Machine-learning estimates, not calculations

estimated r²SCAN+rVV10 gives Re(0001) on BaSO4(100) (baryte structure) (remark: this method failed a lab check: a work of adhesion's change between two substrates) a W<sub>sep</sub> of 0.67 J/m2.

estimated r²SCAN+rVV10 gives Zr(0001) in contact with FeSi-structured CoSi(001) (remark: this method has passed no lab check, and failed one on pairs that react) a W<sub>sep</sub> of 4.27 J/m2.

estimated r²SCAN+rVV10 predicts that rock-salt NdSb(100) covered by fcc Au(111) has a W<sub>sep</sub> of 1.61 J/m2.

estimated r²SCAN+rVV10 gives rock-salt MgO(100) covered by cubic YN(100) a W<sub>sep</sub> of 0.56 J/m2.